Approximate values: calculated results with some random noise added.

With exchange and correlation described by approximate r2SCAN, the highest saddle-point energy for solute jumps for migration of the Nb_Al–V_Al pair in Al is about 2.4 eV.
With approximate r2SCAN, the highest saddle-point energy for solute jumps for migration of the Mg_Y–V_Y pair in rhombohedral YOF (charge state -4) (remark: 1 of the search's elastic bands or relaxations gave no result, which could hide a lower path; The guest and the vacancy have formal charges of one sign, so they may repel, and be kept together only by the definition) is about 1.9 eV.
We report the approximate HSE06 highest saddle-point energy for solute jumps for migration of the N_O–V_O pair in bixbyite Sc2O3 (charge state -1) as about 3.7 eV.
The approximate HSE06 result for the highest saddle-point energy for solute jumps of migration of the Be_Ga–V_Ga pair in GaP (charge state -4) (remark: The guest and the vacancy have formal charges of one sign, so they may repel, and be kept together only by the definition) is 2.02 eV.
Approximate HSE06 highest saddle-point energy for solute jumps for migration of the Cl_O–V_O pair in bixbyite Sc2O3 (charge state +3): about 2.1 eV.
